# Estimates from a network trained on simulations

Task: estimate the ML-r2SCAN+rVV10 result for a bilayer of Mg₂Ga₂Se₅ (remark: this method failed a lab check).
Answer: work of separation W_sep 0.250 J/m2

Task: estimate the ML-r2SCAN+rVV10 result for a bilayer of FeAsTe₃ (remark: this method failed a lab check).
Answer: work of separation W_sep 0.345 J/m2